Formula, Space group, Functional, Valence spin splitting [meV]
NaHgH12C16I4N8, "P-1, no. 2", ML-r2SCAN + spin-orbit coupling, 0.00
SrCa2SbN, P4/mmm, ML-r2SCAN + spin-orbit coupling, 0.00